# Output of a DFT surrogate for materials that may not exist (not calculations)

[ML-r2SCAN+rVV10] Pt(111) on Zr-ended ZrB2(0001) (aluminium diboride structure) (remark: this method failed a lab check): work of interfacial separation per unit area = 5.99 J/m2
[an ML model of a dielectric-dependent hybrid + SOC] NaxAg1−xNbO3 (x = 0.5)/CaZrO3 interface (substrate: GdScO3(001)) (remark: this method failed a lab check): conduction band offset ΔEc (positive if lower in Na0.5Ag0.5NbO3) = 2.56 eV
[ML-HSE] Zr4PtN2 in Cmcm, orthorhombic: estimated energy gap = 0.00 eV
[ML-r2SCAN+rVV10, quasi-harmonic to first order] Na26PdBi9 in P63/mcm: r2SCAN-calculated average linear thermal expansivity at T = 300 K = 31.0 ×10⁻⁶ K⁻¹
[ML-r2SCAN with HSE06 band edges] PdGe on AlGaN2(0001) (remark: this method failed a lab check): Schottky barrier height for electrons = 1.96 eV
[ML-r²SCAN] TiTa3C2N2 in P3m1, trigonal: compression modulus = 324 GPa
[ML-r2SCAN with HSE06 band edges] Ca2MgTeO6 in C2/m, monoclinic, Ca monovacancy, under the most favorable growth conditions for the defect (remark: further charges may be stable): defect formation energy E^f for a mid-gap Fermi level = 1.41 eV
[ML-r²SCAN] Ti3GeO8 in P1, triclinic: orientation-averaged linear expansion coefficient α(300 K) = 6.2 ×10⁻⁶ K⁻¹
[ML-r²SCAN] amorphous Hf67Te33 oxynitride with 26% N (remark: a learned potential made the glass): ε(0) = 21.1
[ML-r²SCAN] Ti2CoSn3(001) slab in Cmmm, orthorhombic: work function Φ = 4.55 eV
[an ML model of the study of a defect (r2SCAN+rVV10, against HSE06's band edges)] WS2 in P63/mmc, F on S's site (remark: further charges may be stable): defect formation energy at mid-gap under the most favorable growth conditions = 1.84 eV
[ML-r2SCAN+rVV10] non-crystalline Si0.25C0.35H0.4 (mass density 2.104 g cm⁻³) (remark: a learned potential made the glass): formation energy per atom = 0.01 eV/atom
[ML-r²SCAN] Sc2Mg2Nb2AuPd in P-4m2, neutral Au vacancy, Au-rich: formation enthalpy = 2.69 eV
[ML-r2SCAN+rVV10] tetragonal Cs2HgO2(101) with an orthorhombic Ni2Si(100) overlayer, lattice match 2 (remark: this method failed a lab check): interface separation energy = 1.11 J/m2
[ML-RPBE] Tl4In2Cr3ZrMn2Se16(100) slab in C2, monoclinic: RPBE-calculated hydrogen adsorption energy ΔE_H* = -0.02 eV
[ML-r2SCANh] Mg3ZnSe4 in Pmn21, orthorhombic (remark: without LO-TO splitting): highest optical phonon frequency at Γ = 304 cm⁻¹
[ML-r²SCAN] KNaBi2Ti4O12 in Amm2, orthorhombic: ΔHf = -2.67 eV/atom
[ML-r²SCAN] La12Ni2Sn7Ge7 in P4/m, tetragonal: electron-phonon resistivity at 300 K = 133 micro-ohm cm
[ML-r²SCAN] non-crystalline Te68Ge18Al14 (remark: a learned potential made the glass): ε(0) = 21.4
[ML-r2SCAN+rVV10 with HSE06 band edges] monolayer ZrS2 on Co(0001) (remark: this method failed a lab check): Schottky barrier height for electrons = 0.41 eV
[ML-r2SCANh] PuP2IO8 in C2/m, monoclinic: static εr = 11.1
[ML-r²SCAN] Ru6Ga5Ge in P-3m1: ΔHf = -0.32 eV/atom
[ML-HSE] SnMnGe2O6 in C2/c, (001) surface, from the bulk band edges: E_vac − E_VBM = 6.09 eV
[ML-r²SCAN] LiAgAl2Se4 in I-4, tetragonal: electronic contribution to the dielectric constant from r2SCAN = 5.29
[ML-r2SCAN with HSE06 band edges] Cd2Si2SbP3 in C2, monoclinic, Sb monovacancy (remark: further charges may be stable): (-/0) level relative to the valence band maximum = 0.59 eV
[ML-r²SCAN] Cs8HfO6(20-25) slab in R-3, rhombohedral: E_vac − E_VBM = 1.74 eV
[ML-r2SCAN with HSE06's shift] non-crystalline SiO2-B2O3-Li2O (28.9 mol% B2O3 and 2.6 mol% Li2O, balance SiO2) (remark: a learned potential made the glass; this method failed a lab check): estimated Tauc bandgap Eg = 8.09 eV
[ML-r²SCAN] Sc3RuC4 on BP(110): interface energy per unit area = 0.50 J/m2
[ML-r2SCAN+rVV10] non-crystalline Sc2O3-B2O3-CaO-P2O5 (27.6 mol% CaO, 14.7 mol% B2O3 and 8.6 mol% P2O5, balance Sc2O3) (remark: a learned potential made the glass): density (d) = 3.32 g/cm^3
[ML-HSE] PbSi15F64(111) slab in P-43m, cubic, from the bulk band edges: E_vac − E_VBM = 11.88 eV
[ML-r2SCAN+rVV10] VGaSe3 in Pccm, orthorhombic: average electron effective mass = 2.9 m_0
[ML-r²SCAN] non-crystalline Al2O3-SiO2-Y2O3-Ta2O5 (22.5 mol% Al2O3, 18.6 mol% Y2O3 and 14 mol% Ta2O5, balance SiO2) (remark: a learned potential made the glass): estimated bandgap with tail states = 4.12 eV